ML estimates for known or invented materials.

Task: estimate the ML-DFT (r2SCAN) result for Cu1 Hf1 S4 Y1 (space group Imma).
Answer: estimated min. direct gap (incl. SOC) 0.3 eV